Compound & Space group & System & Functional & Remark & Result \\
\hline
Li2Nd3U2IrO14 & P-3m1 & - & ML-DFT (r2SCAN) & without LO-TO splitting & highest Γ-point phonon frequency 770 cm^-1 \\
monolayer phosphorene on a Ru(0001) electrode & - & - & ML-r2SCAN+rVV10 with HSE06 band edges & this method failed a lab check & electron injection barrier 0.51 eV \\
bilayer As2Se2S & - & - & ML-r2SCAN+rVV10 & this method failed a lab check & work of adhesion 0.313 J m⁻² \\
Li2Mn3(BO3)3 & P1 & (001) facet & ML-r2SCAN+U & - & surface energy per unit area 0.64 J m⁻² \\
Ti3TaCo8 & R3m & (0001) facet & ML-DFT (r2SCAN) & - & WF 4.07 eV \\
LaCd3B6 & P21/m & - & ML-hybrid DFT (HSE06) & - & predicted electronic band gap 0.00 eV \\
AuInTe2 & P42/mbc & (001) facet & ML-DFT (r2SCAN) & - & H adsorption energy (r2SCAN) 0.99 eV \\
Li4Mg4Al3InH24 & P63 & temperature: 300 & ML-DFT (r2SCAN) & - & average lattice thermal conductivity κL at 300 K without isotope scattering (Boltzmann transport equation, r2SCAN) 2.24 W/(m·K) \\
GaSbO4 & I41/a & - & ML-r2SCAN+U & - & E_form -1.73 eV atom⁻¹ \\
ordered K0.5Na0.5N & Pnma & - & ML-DFT (r2SCAN) & - & predicted electronic band gap 0.00 eV \\
MoRh3 deposited on In2AsP(110) & - & - & ML-DFT (r2SCAN) & - & interface energy per unit area 0.45 J m⁻² \\
junction between ZnCdS (Zn content 68.75%) and In0.1875Ga0.8125As0.3125P0.6875 on GaAs(110) & - & - & ML-HSE06+SOC & this method failed a lab check & conduction band offset ΔEc (positive if lower in Zn0.6875Cd0.3125S) 0.30 eV \\